compound & space group & case & theory & result \\
\hline
LaRbSe$_{2}$O$_{8}$ & C2/c, No. 15 & T/K = 300 & ML-r2SCAN meta-GGA & phonon frequency below which 90% of the heat is carried 192 1/cm \\
Pt$_{3}$MgB$_{2}$ & Ama2, No. 40 & - & ML-r2SCAN meta-GGA & ρ 13.2 g cm⁻³ \\
AuNiY & Pnma, No. 62 & - & ML-r2SCAN meta-GGA & N(E$_{F}$) 0.579 per eV per atom \\
PdAu$_{2}$Sr$_{2}$ & C2/m, No. 12 & - & ML-r2SCAN meta-GGA & reflectivity at 650 nm 44.5 % \\
Co$_{5}$FeGa$_{2}$AlSc & Cmcm, No. 63 & - & ML-r2SCAN meta-GGA & T$_{lum}$ (film thickness 10 nm) 19.7 % \\
Pd$_{4}$AgNi$_{4}$In$_{3}$Mn$_{4}$ & Amm2, No. 38 & - & ML-r2SCAN meta-GGA & electron spin polarisation at ε$_{F}$ -22 % \\
zinc(0001)/Sb$_{2}$Te(0001) interface & - & - & ML-r2SCAN+rVV10 & contact potential difference -0.03 eV \\
W$_{2}$Nb$_{4}$TiTa & P6$_{3}$mc, No. 186 & - & ML-r2SCAN meta-GGA & minimum unscreened plasma energy over polarizations 5.02 eV \\
BeRbH$_{3}$ & R-3m, No. 166 & T/K = 300 & ML-r2SCAN meta-GGA & constant-volume heat capacity 1.43 MJ/(m³ K) \\
SrNaP & P-62m, No. 189 & T/K = 300 & ML-r2SCAN+rVV10 & κ-weighted median phonon relaxation time 9.7 ps \\
ordered AgInTe$_{1.5}$S$_{0.5}$ & C2, No. 5 & - & ML-r2SCAN+rVV10 & lattice vibrational free energy at 200 K -18.7 meV atom⁻¹ \\
CaMnS4 & F-43m & - & ML-r2SCAN meta-GGA & maximum on-site magnetic moment 3.33 μB \\